Surrogate-model predictions

| Crystal | Symmetry | System | Functional | Result |
|---|---|---|---|---|
| HfO2 | Pca21 | F on O's site next to interstitial N | ML-DFT-HSE06 | binding energy (positive if they attract) (between neutral defects) 3.53 eV |
| zinc-blende GaSb | F-43m | F on Sb's site next to interstitial Co | ML-predicted DFT-HSE06 | binding energy (positive if they attract) (Fermi level at the valence band's top) -0.04 eV |
| HfSiO4 | I41/amd | Y on Hf's site next to interstitial C | ML-DFT-HSE06 | binding energy (positive if they attract) (Y_Hf(-1) + C_i(-1) → Y_Hf–C_i(-2)) -0.08 eV |
| monoclinic Ga2O3 | - | pair made of sodium incorporated on the gallium sublattice and beryllium incorporated on the gallium sublattice (NaGa–BeGa) | ML-DFT-HSE06 | binding energy (positive if they attract) (Be_Ga(-1) + Na_Ga(-1) → Be_Ga–Na_Ga(-2)) 0.35 eV |
| wurtzite ZnO | - | pair made of phosphorus incorporated on the zinc sublattice and copper incorporated on the zinc sublattice (PZn–CuZn) | ML-predicted DFT-HSE06 | binding energy (positive if they attract) (Cu_Zn(0) + P_Zn(+3) + e⁻ → Cu_Zn–P_Zn(+2)) 1.28 eV |
| InGaZnO4 | P2/m | B on Zn's site next to N on O's site, an ordered alloy | surrogate DFT-HSE06 | binding energy (positive if they attract) (B_Zn(+1) + N_O(+2) → B_Zn–N_O(+3)) 0.45 eV |
| 4H-SiC | - | pair made of tellurium incorporated on the carbon sublattice and beryllium incorporated on the silicon sublattice (TeC–BeSi) | estimated DFT-HSE06 | binding energy (positive if they attract) (between neutral defects) 6.81 eV |
| corundum (Al2O3) | - | pair made of tin incorporated on the aluminum sublattice and carbon incorporated on the aluminum sublattice (SnAl–CAl) | ML-predicted DFT-HSE06 | binding energy (positive if they attract) (Fermi level at mid-gap) 0.37 eV |